Approximate values from a learned model for real and hypothetical materials (not first-principles results).

When TlLa₃O₆ (Ia3̄, #206) is calculated with ML-DFT-r2SCAN (remark: without LO-TO splitting), the highest-frequency Γ mode without LO–TO splitting is 515 cm⁻¹.

We ran ML-DFT-r2SCAN on a LaTl gate on Al₂O₃, with 4.5 interfacial O atoms per nm² (remark: a learned potential made the glass) and found that its rigid work of separation is 2.88 J/m².

When InAlP (In fraction 0.875)/AlAsSb (Sb fraction 0.1875), pseudomorphic on InP(001) is calculated with ML-HSE06 + SOC (remark: this method failed a lab check), the conduction band offset ΔEc (positive if lower in In₀.₈₇₅Al₀.₁₂₅P) is 0.23 eV.

When AgNbO₃/LaScO₃, pseudomorphic on LaScO₃(001) is calculated with an ML model of a dielectric-dependent hybrid + SOC (remark: this method failed a lab check), the conduction band offset ΔEc (positive if lower in AgNbO₃) is 3.10 eV.

When SbB₃S₆ (P2₁2₁2₁, #19) is calculated with ML-r2SCAN+rVV10, the elastic shear modulus is 21.6 GPa.

We ran ML-DFT-r2SCAN on MgAl₂SiP₄ (I4̄2m, #121) and found that its bulk modulus is 86 GPa.

When the (101) facet of ordered Na₀.₅K₀.₅GaSi₂N₄ (Pca2₁, #29) is calculated with ML-DFT-r2SCAN, the surface energy σ is 1.68 J/m².

We ran ML-DFT-r2SCAN on the (100) facet of Gd₃S₄Br (C2/m, #12) and found that its VBM depth below vacuum is 6.34 eV.

We ran ML-r2SCAN+U+rVV10 on Gd2MgCoTe2O12 (P312) and found that its hole mass is 7.6 m₀.

When Al(SH)S (Pca2₁, #29) is calculated with ML-DFT-HSE06, the predicted band gap is 4.13 eV.

When P63/mmc Sc2O2S(0001) on F-43m BeTe(100) is calculated with ML-r2SCAN+rVV10 with HSE06 band edges, the valence band offset ΔEv (positive if lower in BeTe) is -2.22 eV.

We ran ML-DFT-HSE06 on V_{N} in BaSi₇N₁₀ (R3̄m, #166) (remark: further charges may be stable) and found that its charge-state transition level (0/−) referenced to the VBM is 3.80 eV.

When a neutral Sr vacancy in SrRu2Ge2 (R-3m) (Sr-rich) is calculated with ML-DFT-r2SCAN, the formation energy E_f is 3.45 eV.

When ordered CrInTe₁.₅Se₀.₅ (R3m, #160) is calculated with ML-DFT-r2SCAN, the elastic shear modulus is 14.7 GPa.

When Ruᵢ in Ag₂Hg₂SiSe₃S₂ (C2, #5) is calculated with an ML model of the study of a defect (r2SCAN, against HSE06's band edges) (remark: further charges may be stable), the mid-gap defect formation energy in the most favourable chemical-potential limit is 2.34 eV.

When GaN/InAlN (In fraction 0.125), pseudomorphic on Al₀.₅Ga₀.₅N(101̄0) is calculated with ML-HSE06 + SOC (remark: this method failed a lab check), the conduction band offset ΔEc (positive if lower in GaN) is 0.47 eV.